Estimated by a model fitted to DFT

surrogate r²SCAN+rVV10 predicts that Pm-3m SrMg(110) on P42/mnm Ti2N(111) has an ideal work of separation of 1.76 J/m^2. surrogate r²SCAN+rVV10 predicts that Pu2C3-type Y<sub>2</sub>C<sub>3</sub> (100) covered by cubic LaS (100) has an ideal work of separation of 1.3 J/m^2. surrogate r²SCAN+rVV10 predicts that I41/amd Sn(100) on P31c Ge3N4(10-10) (remark: this method failed a lab check: work of separation) has an ideal work of separation of 1.85 J/m^2. surrogate r²SCAN+rVV10 predicts that cubic TiRu (111) covered by rhombohedral Bi (0001) has an ideal work of separation of 2.43 J/m^2. surrogate r²SCAN+rVV10 predicts that tetragonal Sr<sub>2</sub>ZnN<sub>2</sub> (001) covered by rock-salt CdO (100) has an ideal work of separation of 1.06 J/m^2. surrogate r²SCAN+rVV10 gives Bi (0001) bonded to anatase-structured TiO<sub>2</sub> (101) (remark: this method failed a lab check: a work of adhesion's change between two substrates) an ideal work of separation of 0.32 J/m^2. surrogate r²SCAN+rVV10 predicts that R3m InSe(0001) on R-3m RbSmO2(10-11) has an ideal work of separation of 0.27 J/m^2. surrogate r²SCAN+rVV10 predicts that tetragonal Sn (100) covered by L12 ScRh<sub>3</sub> (110) has an ideal work of separation of 3.56 J/m^2. surrogate r²SCAN+rVV10 predicts that tetragonal HgCdTe<sub>2</sub> (112) [zincblende (110)] covered by orthorhombic Ca<sub>2</sub>SnO<sub>4</sub> (101) has an ideal work of separation of 0.61 J/m^2. surrogate r²SCAN+rVV10 gives cubic NiAl (110) covered by C15 NdPt<sub>2</sub> (110) an ideal work of separation of 2.98 J/m^2. surrogate r²SCAN+rVV10 gives Pm-3m ScPd3(110) on F-43m CdTe(110) (remark: this method failed a lab check: work of separation) an ideal work of separation of 1.66 J/m^2. surrogate r²SCAN+rVV10 predicts that tetragonal AgInSe<sub>2</sub> (101) covered by fcc Pd (100) (remark: this method failed a lab check: work of separation) has an ideal work of separation of 2.15 J/m^2.